A fitted model's guesses for real and hypothetical materials:

We ran ML-r2SCAN+rVV10 on tetragonal Fe$_2$B(101) on cubic AlP(110) (remark: this method failed a lab check) and found that its work of separation is 2.12 J/m².